{"compound": "SnPb3", "space_group": "P63/mmc", "system": "(10-12) slab", "method": "an ML model of the study of adsorption in HSE06+D4 (starting from r2SCAN's structures)", "H adsorption energy (HSE06+D4) [eV]": 0.4}
{"compound": "CoGeTe", "space_group": "Pbca", "system": "H interstitial (H_i), in the growth that favours it most", "method": "ML-r2SCAN with HSE06 band edges", "remark": "further charges may be stable", "energy of defect formation with the Fermi level at the gap centre [eV]": 1.3}